Estimates, from a fitted model

# ML-estimated band gap [eV]; ML-estimated volume per atom [Å³]; ML-estimated Young's modulus [gigapascals]
KBi5S8 | 1.03, 26.2, 45.7
Ho3Mg0.48Ge0.02SiS7 | 2.68, 20.6, 90
PrIn0.96Fe0.04O3 | 3.27, 13.58, 169
Ga1.8CdAu0.2O4 (space group Fd-3m, no. 227) | 3.13, 11.61, 151
Er1.2Y0.8O3 | 5.40, 14.65, 183
Cd0.25Zn0.75Te | 2.00, 29.3, 54
Cs0.2BaNa1.8SiS4 | 4.16, 24.9, 40.8
Ag1.8K0.2O | 1.50, 17.43, 34.3